Estimates, from a fitted model

Columns: ML-estimated bandgap [eV]; ML-estimated volume per atom V₀ [Å³/atom]; ML-estimated shear modulus [GPa]
NaCo(MoO4)2 (P2/c): 1.93, 13.58, 28.0
Al0.88ZnGa1.12O4: 5.35, 10.01, 94
Mg2.83Zn0.17O4: 5.69, 9.80, 93
Cu0.544Ag0.136Ga0.64Ge0.35S2: 2.35, 20.0, 29.0
Cs3Bi2Br6Cl2.25F0.75: 2.67, 36.0, 7.5
CaBaPbO4: 2.22, 15.66, 50
Co3B2P4O12: 4.05, 11.22, 45.8
Na2GeCuO4: 2.88, 13.05, 26.4
Na2Hf2Hg3S8: 2.39, 23.4, 15.9
Sr0.09Ca2.91Co2O6: 1.48, 11.79, 56
La3AgGeSe7: 1.98, 25.6, 27.5
AgAlSiS4: 3.63, 21.4, 21.2
rubidium triiodide: 1.69, 45.6, 3.91
SrZnAsF: 1.73, 19.33, 34.0
Sr0.9Ba0.1Pd3O4 (Pm-3n): 0.21, 12.46, 64
K2Cr2Se2O11: 1.78, 14.51, 23.8
KLaSiS4 (P21): 3.83, 25.6, 15.0
In2NiO4: 2.60, 12.01, 60
Br5LaO16V: 3.53, 15.63, 14.9
Li2BaSiS4: 4.22, 21.6, 23.3
ErO0.686Si0.014H1.6 (Fm-3m): 2.51, 10.83, 56
Tb3FeInS7: 1.31, 21.2, 30.1
DyErS3: 2.33, 22.2, 37.0
SmBeTlSe3 (Cmcm): 1.91, 25.4, 20.8